A fitted model's guesses for known or invented materials:

formula, space group, system, theory, remark, result
TaN(110)/1L-InSe, -, -, ML-r2SCAN+rVV10, -, unrelaxed W_sep 4.00 J/m2
triclinic Cr₁₅H₂₀O₃, P1̄, -, ML-r2SCAN+rVV10, -, mh 11.1 m₀
tetragonal Sr₃Ge₆B₆W, P4mm, -, ML-DFT (PBEsol), -, electrical resistivity at 300 K 26.7 uOhm cm
BaMn2O4, Pbcm, -, "ML-r2SCAN+U, with HSE06's ε∞", -, ε(0) 13.5
orthorhombic AlCoF₅, Cmcm, "aluminum–cobalt anti-site defect pair, charge: 0", ML-r2SCAN+U, -, energy required to interchange two atoms on nearby lattice sites 1.44 eV
amorphous Si58Sr27Al15 oxide, -, -, ML-DFT (r2SCAN), a learned potential made the glass, estimated Eg including tail states 4.39 eV
(001)-oriented tetragonal Sn₅ScP surface, P4/mmm, -, ML-DFT (r2SCAN), -, r²SCAN adsorption energy of H 0.33 eV
amorphous hafnium-aluminum (61 at.% Hf and 39 at.% Al), -, -, ML-DFT (r2SCAN), a learned potential made the glass, material density 10.40 g cm⁻³
Rh(100)/1L-SnSe₂, -, -, ML-r2SCAN+rVV10 with HSE06 band edges, this method failed a lab check, φBn 0.26 eV
(001)-oriented triclinic Cr₅Hf₅S₈O₈ surface, P1̄, -, ML-DFT (r2SCAN), -, energy of adsorption of NH₃ (r²SCAN meta-GGA) -1.24 eV
rhombohedral AuPd₃Sb₈, R3̄, "neutral Pd monovacancy (V_Pd), μ_Pd at the Pd-rich limit", ML-DFT (r2SCAN), -, defect formation enthalpy ΔHf 2.13 eV
triclinic C₂₀H₃₂Au₂N₆O₆P₂, P1̄, -, ML-r2SCAN+rVV10, -, shear modulus of elasticity 5.5 GPa
Y2Hf8Al3Ga2, Cmcm, (112) surface, an ML model of the study of adsorption in HSE06 (starting from r2SCAN's structures), -, HSE06 adsorption energy of H -1.34 eV
β-Ga2O3/β-Al0.25In0.5Ga1.25O3 on β-Al0.25Ga1.75O3(010), -, -, an ML model of a dielectric-dependent hybrid + spin-orbit coupling, this method failed a lab check, valence-band offset (β-Ga₂O₃ minus β-Al₀.₂₅In₀.₅Ga₁.₂₅O₃) -0.18 eV
"junction between Sr₀.₅Ca₀.₅SnO₃ and CaSnO₃, pseudomorphic on NdScO₃(001)", -, -, an ML model of a dielectric-dependent hybrid + spin-orbit coupling, this method failed a lab check, valence-band offset (Sr₀.₅Ca₀.₅SnO₃ minus CaSnO₃) 0.03 eV
cubic palladium (Pd), Fm3̄m, single platinum impurity atom, ML-DFT (r2SCAN), -, heat of solution with respect to the pure elemental solute -0.10 eV
BaY15MnFeSb11, I-4m2, -, ML-DFT (r2SCAN), -, estimated Eg 0.00 eV
hexagonal CsSe, P6₃/mmc, Br at the Se position (Br_Se), ML-r2SCAN+rVV10 with HSE06 band edges, further charges may be stable, (0/-) acceptor level above the valence band 0.97 eV
β-Al1.5In0.25Ga0.25O3/β-AlIn0.5Ga0.5O3 on β-Al0.75Ga1.25O3(−201), -, -, an ML model of a dielectric-dependent hybrid + spin-orbit coupling, this method failed a lab check, conduction-band offset (β-AlIn₀.₅Ga₀.₅O₃ minus β-Al₁.₅In₀.₂₅Ga₀.₂₅O₃) -0.78 eV
(211)-oriented cubic Sn₇Ru₃ surface, Im3̄m, -, ML-DFT (r2SCAN), -, work function Φ 4.35 eV
rhombohedral NiCo₆Fe₂Y₃, R3̄m, -, ML-DFT (r2SCAN), -, bare plasma frequency ωpl 3.10 eV
non-crystalline (Sn₀.₆₂Si₀.₃₈)O₂, -, -, ML-r2SCAN+rVV10, a learned potential made the glass, material density 4.79 g cm⁻³
hexagonal ordered Ti₃Cr₃Sn₁.₅Si₀.₅Sb, P6̄, -, ML-DFT (PBEsol), -, estimated Eg 0.00 eV
crystalline Ta3Mo on amorphous Al2O3 with 4.5 O/nm² between them, -, -, ML-DFT (r2SCAN), a learned potential made the glass; this method failed a lab check, effective work function of the metal on the dielectric 4.14 eV
BeGa2Te2, I41/amd, interstitial H, "an ML model of the study of a defect (r2SCAN+rVV10, against HSE06's band edges)", further charges may be stable, mid-gap defect formation energy in the most favourable chemical-potential limit 1.37 eV
monoclinic Bi₂Sr₂O₅, P2₁/c, -, ML-DFT (r2SCAN), -, high-frequency dielectric constant 4.72
CuPd(110) bonded to BaO(001), -, -, ML-r2SCAN+rVV10, this method failed a lab check, reversible work per unit area to separate the interface into two free surfaces 1.08 J/m2
amorphous Al38Mg30La16P16 oxide, -, -, ML-r2SCAN+rVV10, a learned potential made the glass, E-modulus 99 GPa
Zn3Au2Sn, R32, -, ML-DFT (r2SCAN), -, heat of formation -0.11 eV per atom
monoclinic Sn₂Zn₃Te₃Se₄, C2, -, "ML-r2SCAN, quasi-harmonic to first order", -, mean linear thermal expansion coefficient at 300 K from r2SCAN 9.2 ppm/K
"junction between InAsP (P fraction 0.5625) and In₀.₆₈₇₅Ga₀.₃₁₂₅As₀.₅P₀.₅, pseudomorphic on In₀.₈₇₅Ga₀.₁₂₅P(110)", -, -, ML-HSE06 + spin-orbit coupling, this method failed a lab check, conduction-band offset (In₀.₆₈₇₅Ga₀.₃₁₂₅As₀.₅P₀.₅ minus InAs₀.₄₃₇₅P₀.₅₆₂₅) 0.01 eV
Cd2TeS, I-42d, "(110) surface, from the bulk band edges", ML-r2SCAN+rVV10, -, valence band maximum below the vacuum level 5.80 eV